Estimates for ideal, clean interfaces

formula, theory, remark, result
P63/mmc Dy(10-10) on C2/c Cu6Sn5(001), estimated r²SCAN+rVV10, -, interface separation energy 2.88 J m⁻²
Ti2AlC (0001)/Co2MnSi (110) junction, estimated r²SCAN+rVV10, -, interface separation energy 4.7 J m⁻²
Sc2Si2O7 (110) covered by NiAl (110), estimated r²SCAN+rVV10, this method failed a lab check: a work of adhesion's change between two substrates, work of interfacial separation per unit area 0.78 J m⁻²
LuMg (110)/MgTiO3 (01-12) junction, estimated r²SCAN+rVV10, this method failed a lab check: work of separation, interface separation energy 2.19 J m⁻²